| formula | space group | system | method | remark | result |
|---|---|---|---|---|---|
| NaCaCo(SbO4)2 | P-1 | - | ML-PBEsol+U | without LO-TO splitting | highest Γ-point phonon frequency 761 cm-1 |
| CdZnBr4 | I41cd | (100) surface | ML-r²SCAN | - | IP 7.04 eV |
| LaBaSe₂ | R3̄m | - | ML-HSE06 | - | estimated bandgap 0.00 eV |
| AuV₁₅Tl₂Se₂₄ | P2 | - | ML-r²SCAN | - | estimated bandgap 0.03 eV |
| Im-3m Na(110) on Pnna GeAsSe(001) | - | - | ML-r2SCAN+rVV10 | this method failed a lab check | interfacial work of separation 0.78 J m-2 |
| UCoRbSe₃ | Cmcm | - | ML-HSE06 | - | estimated bandgap 1.33 eV |
| C₉H₂₁AuBr₅P | Cc | - | ML-r2SCAN+rVV10 | - | hole effective mass 7.7 mₑ |
| amorphous boron phosphorus calcium oxide (B₀.₅₆P₀.₂₅Ca₀.₁₉O₁.₆₅₅) | - | - | ML-r2SCAN with HSE06's shift | a learned potential made the glass; this method failed a lab check | estimated Tauc-plot optical bandgap 7.46 eV |
| Bi(011̄2) contact to 1L HfSe₂ | - | - | ML-r2SCAN+rVV10 | - | Wad (unrelaxed) 0.34 J m-2 |
| a-Sc₂₇.₆Sr₂₀O₃₄.₆N₁₇.₈ | - | - | an ML model of a learned potential | - | density ρ 4.02 g cm⁻³ |
| BiTb₂Rb₃N₂O₉ | P1̄ | magnesium-on-terbium substitution (MgTb) | an ML model of the study of a defect (r2SCAN, against HSE06's band edges) | further charges may be stable | defect formation energy E_f (EF at midgap, most favorable chemical potentials) 0.49 eV |
| Mo | - | dilute Hf impurity | ML-r²SCAN | - | solution energy relative to the elemental solute -0.46 eV |
| Hg₃Ag₆Sb₄S₁₂ | R3 | tellurium-on-antimony substitution (TeSb) | ML-r2SCAN with HSE06 band edges | further charges may be stable | transition level ε(1+/0) measured from the VBM 1.14 eV |
| Na solute in Au at 550 K | - | - | ML-r²SCAN | - | free energy change per solute atom on segregation from the bulk to grain boundaries -0.24 eV |
| InScTe₃(123̄2) surface | R3c | - | ML-r2SCAN+rVV10 | - | IP 5.48 eV |
| Au2ZnAl2S5 | Cm | (010) surface | an ML model of the study of adsorption in HSE06 (starting from r2SCAN's structures) | - | H adsorption energy (HSE06) 0.57 eV |